ML-r2SCAN gives Sc2CoCu2SnTe3O4 [I-42m] (at 300 K) a frequency below which heat is carried (50%) of 64 cm-1. ML-HSE06 with spin–orbit coupling gives the CdS0.375Te0.625/cadmium telluride interface on Hg0.375Mg0.625Te(001) a predicted second layer's gap of 1.2 eV. ML-r2SCAN+rVV10 shifted to the HSE06 gap predicts that triclinic Ba4TiN4 [P-1] has a predicted onset above band gap of 0.30 eV. ML-r2SCAN gives orthorhombic Hg2SiS3 [Imm2] an electron polaron binding of 26 meV. ML-r2SCAN+rVV10 predicts that monoclinic KNaMg2B2O6 [C2/m] has a transverse sound speed of 3.6 km/s. ML-r2SCAN predicts that tetragonal Ru4Ga3In [P4/mmm] has a daylight through a 10 nm film of 43 %. ML-r2SCAN with HSE06 band edges gives a V3Ir/6H-SiC(0001) Schottky contact (remark: this method failed a lab check) a hole barrier of 2.0 eV. ML-r2SCAN shifted to the HSE06 gap predicts that tetragonal Sr4HgF10 [I4/m] has a birefringence at long wavelengths of 0.0010. ML-r2SCAN predicts that tetragonal Fe6Co2Ni28Pd27Rh5 [P-4m2] has a net moment of 0.87 μB/atom. ML-r2SCAN gives a neutral Sn vacancy in NaBa6Sn4 [P-6m2] a change of the net moment by a vacancy of 0.00 μB. ML-r2SCAN with HSE06 band edges gives a TiIr3/gallium nitride (0001) Schottky contact (remark: this method failed a lab check) a hole barrier of 1.8 eV. ML-r2SCAN+U shifted to the HSE06 gap gives rhombohedral AgBiFe2O6 [R3] a refractive index at 589 nm (across c) of 3.1. ML-r2SCAN predicts that CaEuH2Cl2 [P4mm] has an electron density of states mass of 0.5 m_e. ML-r2SCAN gives orthorhombic Ti3FeCoNi4 [Pmma] an interband ε2 (0.75 eV) of 43. ML-r2SCAN+rVV10 gives Nb3Te(110) covered by CsCuO(010) a shortest distance across of 2.1 Å. ML-r2SCAN predicts that orthorhombic Tb2Hf4AlPd6 [Pmn21] has a daylight through a 10 nm film of 29 %.